{"formula": "AgIn3As2Se2", "sg": "P-4m2", "case": "Cu on Ag's site", "xc": "ML-r2SCAN+rVV10 with HSE06 band edges", "remark": "further charges may be stable", "E(0/+) - E_VBM [eV]": 0.16}
{"formula": "Ta9VO25", "sg": "#82", "case": "substitutional silicon impurity at the vanadium site", "xc": "ML-DD-RSH-CAM", "remark": "further charges may be stable", "E(0/+) - E_VBM [eV]": 1.01}
{"formula": "Na3SbO3", "sg": "#217", "case": "interstitial hydrogen", "xc": "ML-DD-RSH-CAM", "remark": "further charges may be stable", "E(0/+) - E_VBM [eV]": 3.22}
{"formula": "CuP2Se", "sg": "#61", "case": "substitutional bromine impurity at the selenium site", "xc": "ML-r2SCAN+rVV10 with HSE06 band edges", "remark": "further charges may be stable", "E(0/+) - E_VBM [eV]": 0.48}
{"formula": "β-AlF3", "case": "substitutional sulfur impurity at the fluorine site", "xc": "ML-HSE06", "remark": "further charges may be stable", "E(0/+) - E_VBM [eV]": 3.65}
{"formula": "Sr2CuO2Br", "sg": "#166", "case": "interstitial hydrogen", "xc": "ML-HSE06", "remark": "further charges may be stable", "E(0/+) - E_VBM [eV]": 2.21}
{"formula": "Y12Ge5S28", "sg": "P1", "case": "Ge on S's site", "xc": "ML-r2SCAN+rVV10 with HSE06 band edges", "remark": "further charges may be stable", "E(0/+) - E_VBM [eV]": 1.41}
{"formula": "La3MnWO6S3", "sg": "#176", "case": "substitutional tin impurity at the sulfur site", "xc": "ML-HSE06", "remark": "further charges may be stable", "E(0/+) - E_VBM [eV]": 0.88}
{"formula": "monoclinic fergusonite-type HoNbO4", "case": "substitutional tungsten impurity at the niobium site", "xc": "ML-HSE06", "remark": "further charges may be stable; 4f levels left out", "E(0/+) - E_VBM [eV]": 3.87}
{"formula": "Mg3SO6", "sg": "#148", "case": "native magnesium interstitial", "xc": "ML-r2SCAN with HSE06 band edges", "remark": "further charges may be stable", "E(0/+) - E_VBM [eV]": 5.41}
{"formula": "Sr3Ga2P4", "sg": "#15", "case": "substitutional oxygen impurity at the phosphorus site", "xc": "ML-HSE06", "remark": "further charges may be stable", "E(0/+) - E_VBM [eV]": 1.06}
{"formula": "Zn3TeSe2", "sg": "Cc", "case": "Sc on Zn's site", "xc": "ML-r2SCAN+rVV10 with HSE06 band edges", "remark": "further charges may be stable", "E(0/+) - E_VBM [eV]": 2.03}
{"formula": "LaOF", "sg": "#166", "case": "substitutional vanadium impurity at the lanthanum site", "xc": "ML-HSE06", "remark": "further charges may be stable", "E(0/+) - E_VBM [eV]": 3.14}
{"formula": "Ba2HfO4", "sg": "#139", "case": "substitutional manganese impurity at the hafnium site", "xc": "ML-HSE06", "remark": "further charges may be stable", "E(0/+) - E_VBM [eV]": 0.27}
{"formula": "ordered Mg0.75Zn0.25O", "sg": "#47", "case": "substitutional carbon impurity at the oxygen site", "xc": "ML-r2SCAN with HSE06 band edges", "remark": "further charges may be stable", "E(0/+) - E_VBM [eV]": 1.91}
{"formula": "Li4MoO5", "sg": "#2", "case": "native lithium interstitial", "xc": "ML-DD-RSH-CAM", "remark": "further charges may be stable", "E(0/+) - E_VBM [eV]": 4.48}